Estimates, from a fitted model

ML-estimated elastic constant C13 [GPa]:
Ni2SmB2C is 133
Ta2Nd8Gd3Se8N9 is 56
CeB2W2C is 122
MnSb2 is 26.9
CdClF is 35.1
Mo3Ti5 is 108
TiNdNaTe4 is 17.0
Zn2As [P6_3/mmc, no. 194] is 45.9
Sr3P2 is 25.2
Mg3H6Se2O10 is 26.9
Be3Ga2N4 is 89
WBiRb2Br9 is 7.1
Nd0.94Sr0.06 is 17.0
MgPbO2 is 37.1
Fe3IrO6 is 164
Mn1.5Sn2.5 is 26.6
CeRh0.85Pd0.15In5 is 55
CdHF is 35.1
CeIrSn5 is 53
Sn2Ga6Se3S10 is 16.4
F is 2.73
O3Ru2 is 211
Si3P4 [P6_3/m, no. 176] is 35.6
MgB2Mo5 is 151
SmOF is 82